Estimated by a model fitted to DFT

ML-estimated r2SCAN+rVV10 gives P21/m Ta2Se3(10-1) on P63/mmc VP(10-10) an ideal work of separation (W$_{sep}$) of 0.52 J/m2.

ML-estimated r2SCAN+rVV10 gives tetragonal Zr$_{3}$Te(110) on top of cubic Rb$_{2}$S(110) (remark: this method failed a lab check: work of separation) an ideal work of separation (W$_{sep}$) of 1.12 J/m2.

ML-estimated r2SCAN+rVV10 predicts that Fd-3m LuIr2(100) on Pnma Ru2Si(001) has an ideal work of separation (W$_{sep}$) of 4.07 J/m2.

ML-estimated r2SCAN+rVV10 gives TiSi$_{2}$(010) (Cmcm) on top of monoclinic Ba$_{3}$As$_{14}$(011) (remark: this method failed a lab check: work of separation) an ideal work of separation (W$_{sep}$) of 1.13 J/m2.

ML-estimated r2SCAN+rVV10 gives a Ca(111) coating on CoSi(001) (FeSi structure) (remark: this method has passed no lab check, and failed one on pairs that react) a separation work of 2.57 J/m2.

ML-estimated r2SCAN+rVV10 gives Sr(001) on Sr-ended SrVO3(001) (cubic perovskite structure) (remark: this method has passed no lab check, and failed one on pairs that react) a separation work of 0.88 J/m2.

ML-estimated r2SCAN+rVV10 gives face-centered cubic Th(111) on top of tetragonal CdAs$_{2}$(100) (remark: this method failed a lab check: work of separation) an ideal work of separation (W$_{sep}$) of 1.92 J/m2.

ML-estimated r2SCAN+rVV10 predicts that hexagonal WC(11$\bar{2}$0) on top of monoclinic Ta$_{6}$S(100) has an ideal work of separation (W$_{sep}$) of 4.29 J/m2.

ML-estimated r2SCAN+rVV10 gives R-3 Mo3Te4(01-12) on Im-3m V(111) an ideal work of separation (W$_{sep}$) of 2.73 J/m2.

ML-estimated r2SCAN+rVV10 gives an AgMg(110) coating on Sn-terminated SrSnO$_{3}$(010) (orthorhombic perovskite structure) (remark: this method failed a lab check: a work of adhesion's change between two substrates) a separation work of 2.11 J/m2.

ML-estimated r2SCAN+rVV10 gives tetragonal Rb$_{2}$HgO$_{2}$(001) on top of tetragonal Cu$_{2}$ZnSnSe$_{4}$(100) an ideal work of separation (W$_{sep}$) of 0.28 J/m2.

ML-estimated r2SCAN+rVV10 predicts that a Pb(001) coating on B-terminated AlB$_{2}$(0001) (aluminium diboride structure) (remark: this method has passed no lab check, and failed one on pairs that react) has a separation work of 1.25 J/m2.

ML-estimated r2SCAN+rVV10 predicts that monoclinic TaSb$_{2}$(20$\bar{1}$) on top of cubic NdSe(100) has an ideal work of separation (W$_{sep}$) of 1.36 J/m2.

ML-estimated r2SCAN+rVV10 predicts that cubic PbTiO$_{3}$(100) on top of cubic BP(100) has an ideal work of separation (W$_{sep}$) of 2.04 J/m2.

ML-estimated r2SCAN+rVV10 gives trigonal BaMg$_{2}$P$_{2}$(0001) on top of cubic ZnTe(111)A an ideal work of separation (W$_{sep}$) of 0.93 J/m2.

ML-estimated r2SCAN+rVV10 predicts that hexagonal GaN(11$\bar{2}$0) on top of tetragonal SrWO$_{4}$(001) has an ideal work of separation (W$_{sep}$) of 1.5 J/m2.

ML-estimated r2SCAN+rVV10 predicts that cubic NiMnSb(111) on top of cubic NaBr(110) (remark: this method failed a lab check: work of separation) has an ideal work of separation (W$_{sep}$) of 0.63 J/m2.

ML-estimated r2SCAN+rVV10 gives face-centered cubic Al(111) on top of B32 LiGa(100) an ideal work of separation (W$_{sep}$) of 1.38 J/m2.

ML-estimated r2SCAN+rVV10 predicts that cubic ZrRu(100) on top of cubic TaIr$_{3}$(100) has an ideal work of separation (W$_{sep}$) of 5.33 J/m2.

ML-estimated r2SCAN+rVV10 predicts that CsCl-type VTc(100) on top of cubic Sc$_{2}$O$_{3}$(100) (remark: this method failed a lab check: work of separation) has an ideal work of separation (W$_{sep}$) of 1.73 J/m2.

ML-estimated r2SCAN+rVV10 predicts that Pm-3m LaPd3(111) on P63/mmc MnBi(10-10) has an ideal work of separation (W$_{sep}$) of 1.69 J/m2.

ML-estimated r2SCAN+rVV10 predicts that hexagonal PtSb(10$\bar{1}$0) on top of cubic TiN(100) has an ideal work of separation (W$_{sep}$) of 0.91 J/m2.

ML-estimated r2SCAN+rVV10 gives Sn(100) on Y-ended YB2(11−21) (aluminium diboride structure) (remark: this method has passed no lab check, and failed one on pairs that react) a separation work of 1.86 J/m2.

ML-estimated r2SCAN+rVV10 gives cubic TiIr$_{3}$(111) on top of rhombohedral KLaTe$_{2}$(0001) (remark: this method failed a lab check: work of separation) an ideal work of separation (W$_{sep}$) of 0.42 J/m2.